Estimates, from a fitted model

# ML-estimated bandgap [electron-volts]
NdCr0.75Mn0.25Te3 = 0.08
Ba0.7Ge0.3Sm2PdO5 = 2.45
Cs2NaSmCl5.88Br0.12 = 6.41
BaAs2Se4 [Fd-3m] = 1.64
InCo3Br6Cl3 = 3.10
Co0.14Ni0.86GeO3 = 3.57
K0.1Tl0.9SbP2S6 = 2.35
Cd5Si2CO11 = 4.11
Li0.09Zn0.9Si1.1Al0.91N3 = 4.92
RbNd0.97La0.03Se2 = 2.93
Zn0.77Mn0.23Te = 2.21
CsSm1.2Tb0.8CuSe4 = 1.51
TaK7N4 [Pmn21] = 1.70
SmH9S2O10 = 6.83
Al2Se6SnSr = 2.21
Cd3AgP0.95As0.05S6 = 2.49
Ba0.7Sr0.3H6Cl2O11 [P63/m] = 7.53
KPO5Se = 5.01
Ce2Si0.94Ge0.06S5 = 2.48
Cu1.222Ga5.187S0.4555Se7.1355 [P-42m] = 1.76
Cd0.41Hg0.59Se = 0.66
KTe2Sb = 0.50
CoPSSe2 = 1.47
V0.95I0.05O3 = 1.82